Estimates, from a fitted model

# ML-estimated high-frequency dielectric constant; ML-estimated Debye temperature [K]
LiBe₃F₇, 1.70, 460
Sn₀.₀₆Ge₀.₉₄Te, 38.6, 210
Al₀.₉In₀.₁N, 4.34, 820
Ba₀.₀₅Sr₀.₉₅I₂, 3.68, 140
Mg₂Be₂Fe₁₂O₂₂, 5.1, 600
RbBaPS4 [Pnma], 4.06, 200
EuTaO₄, 4.40, 400
KSmSnSe₄, 5.8, 170
tetragonal TlFe₂S₂ [No. 139], 9.2, 210
O₈W₃Zn₂, 5.5, 410
Ni₀.₆Ru₀.₄S₁.₉₅, 13.4, 410
Sr₃La₂P₂O₁₁, 3.29, 430
Zr₀.₉Ti₀.₁PbO₃, 5.5, 340
Cs₂AgFeO₃, 3.83, 200
Sr6ZrSe8, 5.3, 240
CdSc₂O₄, 3.90, 490